Estimates from a network trained on simulations for known or invented materials:

Task: estimate the ML-HSE06, on the structure from r2SCAN result for CaMgAg6H2F14 [P1].
Answer: ε∞ (HSE06) 3.12

Q: What does ML-r2SCAN, quasi-harmonic to first order give for Au3Cr8Nb4 [I4/mmm, tetragonal]?
A: The mean linear thermal expansion coefficient at 300 K from r2SCAN is 10.3 ×10⁻⁶ K⁻¹.